{"compound": "PdO2", "space_group": "P4_2/mnm", "system": "neutral missing O atom (v_O), O-rich limit", "method": "ML-DFT-r2SCAN", "defect formation energy [eV]": 1.7}
{"compound": "Mo4Mn2RuSn(01-12) surface", "space_group": "R-3m", "method": "ML-DFT-r2SCAN", "work function [eV]": 4.2}
{"compound": "Pd2Si on β-Ga2O3(100)", "method": "ML-DFT-r2SCAN", "interface energy [J/m²]": 0.8}
{"compound": "Ir4Be3In(001) surface", "space_group": "I4/mmm", "method": "ML-DFT-r2SCAN", "surface energy [J/m2]": 2.1}
{"compound": "amorphous In91Zn7Zr2 oxide", "method": "ML-DFT-r2SCAN", "remark": "a learned potential made the glass", "static dielectric constant": 16}
{"compound": "YIr2 on Si(111)", "method": "ML-DFT-r2SCAN", "interface energy [J/m²]": -0.3}
{"compound": "LaSc5In3", "space_group": "P6_3/mcm", "method": "ML-DFT-r2SCAN", "plasma frequency [eV]": 2.1}
{"compound": "Cs3K4LiMg4S8", "space_group": "C2/m", "method": "ML-DFT-r2SCAN", "hole mass [m_e]": 4}
{"compound": "LiMgAlCl6", "space_group": "P321", "method": "ML-DFT-r2SCAN", "predicted band gap [eV]": 5.7}
{"compound": "Y5Co5In(010) surface", "space_group": "Cmcm", "method": "ML-RPBE", "adsorption energy of C by RPBE [eV]": 1.6}
{"compound": "F in Ni at 550 K", "method": "ML-DFT-r2SCAN", "free energy of segregation to grain boundaries [eV]": -1.5}
{"compound": "Bi3Au2Hg", "space_group": "P-3m1", "system": "Bi–Au antisite pair, charge: 0", "method": "ML-r2SCAN+rVV10", "energy to exchange two nearby atoms [eV]": 0.6}
{"compound": "melt-quenched amorphous Al–Si–Ca–O–N (26.8 at.% Al, 13.2 at.% Si, 2.6 at.% Ca, 33.9 at.% O and 23.5 at.% N)", "method": "ML-r2SCAN+rVV10", "remark": "a learned potential made the glass", "Young's modulus [GPa]": 169}
{"compound": "Al(001)/fluorite-type SrF2(110)", "method": "ML-r2SCAN+rVV10 with HSE06 band edges", "electron barrier [eV]": 2.9}
{"compound": "beta-Mg2Si", "system": "Al incorporated on the Mg sublattice (Al_Mg), under the most favorable growth conditions for the defect", "method": "ML-r2SCAN with HSE06 band edges", "remark": "further charges may be stable", "formation energy with Fermi level in mid gap [eV]": 0.1}
{"compound": "Ta host with V solute at T = 500 K", "method": "ML-DFT-r2SCAN", "free energy of segregation to grain boundaries [eV]": -0.4}